Calculated results with some random noise added

When a complex of Sc occupying one Si site and P at a site normally held by Si at nearest-neighbour separation in 4H-SiC is calculated with approximate HSE06, the energy of the +1/0 transition above the valence band top is 0.88 eV.